Neural-network predictions for materials that may not exist (not simulated directly):

| crystal | space group | system | method | remark | result |
|---|---|---|---|---|---|
| Sm on top of ZnO (000-1) | - | - | ML-DFT (r2SCAN) | - | interfacial energy -7.10 J m-2 |
| Mg4V2O9 | P-3c1 | at 300 K | ML-DFT (r2SCAN) | - | isotopically pure κph 5.1 W/(m·K) |
| Cu6TiNa4Cs2Ge | P4/mmm, No. 123 | - | ML-hybrid DFT (HSE06) | - | predicted energy band gap 0.00 eV |
| a-Hf0.9La0.1O1.95/Si insulator-semiconductor interface | - | - | ML-r2SCAN with hybrid band edges | a learned potential made the glass; this method failed a lab check | electron injection barrier 1.59 eV |